interface of Ge with Hg0.3125Zn0.6875S0.6875Se0.3125, (001) orientation, at the in-plane lattice constant of Si0.875Ge0.125 by ML-HSE06+SOC (remark: this method failed a lab check) -> conduction band offset of Hg0.3125Zn0.6875S0.6875Se0.3125 with respect to Ge -0.47 eV
interface of InGaAs (62.5% In) with Al0.5625Ga0.4375As0.4375Sb0.5625, (001) orientation, at the in-plane lattice constant of InP by ML-HSE06+SOC (remark: this method failed a lab check) -> conduction band offset of Al0.5625Ga0.4375As0.4375Sb0.5625 with respect to In0.625Ga0.375As 1.11 eV